Estimated by a model fitted to DFT

* zinc-blende ZnS, F interstitial in the +1 charge state: ML-predicted r2SCAN kinetic barrier to long-range diffusion 1.31 eV
* wurtzite ZnO (space group P63mc), nearest-neighbor pair of a S_O substitution and carbon substituting for oxygen: ML-estimated HSE06 (remark: shallow levels aren't counted) +1/0 level relative to the VBM 1.02 eV
* β-Ga2O3, substitutional N on the O site in the first coordination shell of substitutional Al on the Ga site: ML-estimated HSE06 equilibrium binding energy at the host's own trapped hole's level -0.53 eV
* wurtzite GaN (space group P63mc), nearest-neighbor pair of an extra, interstitial Be atom and Sb replacing a Ga atom: ML-HSE06 binding energy (positive if they attract) (Sb_Ga(+2) + Be_i(+2) + 3 e⁻ → Sb_Ga–Be_i(+1)) -0.16 eV
* HfSiO4, Ar on interstitial sites carrying total charge 0, zircon-type: surrogate r2SCAN kinetic barrier to long-range diffusion 0.23 eV
* polar orthorhombic HfO2, beryllium at a hafnium site next to a vacant oxygen site: estimated HSE06 binding energy when E_F lies at the conduction band's bottom -0.27 eV
* rutile SnO2, first-neighbour pair formed by Mg at a site normally held by Sn and Y occupying one Sn site: estimated HSE06 stabilization energy of the pair in Mg_Sn(0) + Y_Sn(-1) → Mg_Sn–Y_Sn(-1) 0.95 eV
* diamond, F replacing a C atom next to a Fe atom at an interstitial site: ML-predicted HSE06 (remark: shallow levels aren't counted) transition level above valence band (+1/0) 1.87 eV
* zinc-blende GaAs, single Li atom replacing Ga and a single Ga atom replacing As side by side: surrogate HSE06 binding energy (positive if they attract) (Ga_As(+1) + Li_Ga(0) → Ga_As–Li_Ga(+1)) 1.63 eV
* diamond cubic Si (space group Fd-3m), Si vacancy next to interstitial K: surrogate HSE06 (remark: shallow levels aren't counted) (-1/-2) level measured from the valence band maximum 1.07 eV
* zircon, ZrSiO4, In on Si's site next to Sr on Si's site: surrogate HSE06 (remark: shallow levels aren't counted) transition level above valence band (+2/+1) 0.27 eV
* zinc-blende InP, 1NN complex of substitutional Sc on the In site with Ti at a site normally held by In: ML-predicted HSE06 binding energy of the pair in charge state +1 0.01 eV
* α-quartz SiO2, nearest-neighbor pair of a Be atom at an interstitial site and a Mg_Si substitution: ML-estimated HSE06 binding energy for Mg_Si(-2) + Be_i(+1) → Mg_Si–Be_i(-1) 3.2 eV
* bixbyite In2O3, Fe interstitial, q = +4: estimated r2SCAN activation energy for migration 1.32 eV
* sapphire (Al2O3), Mo on Al's site next to interstitial Cl: estimated HSE06 binding energy (Fermi level at the valence band's top) -1.57 eV
* 2H-AlN, Sr occupying one Al site paired with one Fe atom in an interstitial position at nearest-neighbour distance: ML-estimated HSE06 (remark: shallow levels aren't counted) 0/-1 level, VBM-referenced 4.03 eV